Machine-learning estimates for known or invented materials (not simulated directly):

ML-DFT (r2SCAN) predicts that crystalline Ta3TiC4/a-ZrO2, with 4.5 O/nm² at the interface (remark: a learned potential made the glass; this method failed a lab check) has an effective metal work function of 3.7 eV.

ML-r²SCAN with HSE06 band edges predicts that a native O interstitial (O_i) in ZnBe2O3 (C2/c, #15) (remark: further charges may be stable) has a (0/1-) acceptor level above the valence band of 3.0 eV.

ML-r²SCAN with hybrid band edges gives a film of a-Hf0.8Si0.2O2 on tungsten diselenide monolayer (remark: a learned potential made the glass; this method failed a lab check) a ΔEc (Hf0.8Si0.2O2 relative to WSe2) of 1.6 eV.

ML-hybrid DFT (HSE06) gives a substitutional Sb impurity at the Ge site (Sb_Ge) in CdCu2GeTe2Se2 (Fmm2, #42) (remark: further charges may be stable) a (1+/0) donor level above the valence band of 0.5 eV.